formula, theory, specific interfacial energy [J m⁻²]
Nb2AlC contact on CdZnTe2(001), ML-r2SCAN meta-GGA, 0.50
Sc3CoC4 contact on 6H-SiC(0001), ML-r2SCAN meta-GGA, 1.49
Ti3Sb contact on ZnTe(110), ML-r2SCAN meta-GGA, 0.42
Mo3P on AlN(000-1), ML-r2SCAN meta-GGA, 2.28
YZn12 contact on CdTe(110), ML-r2SCAN meta-GGA, 0.58
PtCoO2 contact on AlGaN2(0001), ML-r2SCAN meta-GGA, -2.18
TaGe2 on Ge(111), ML-r2SCAN meta-GGA, 1.32
NiP3 contact on GaP(001), ML-r2SCAN meta-GGA, 0.87
"Cr contact on Si(001), with Ca segregated at the interface", ML-r2SCAN meta-GGA, 0.95
TaIr on InGaP2(110), ML-r2SCAN meta-GGA, 0.93
ZrAl3 on AlGaN2(0001), ML-r2SCAN meta-GGA, 0.83
ErAu on Cd2SeTe(001), ML-r2SCAN meta-GGA, -0.77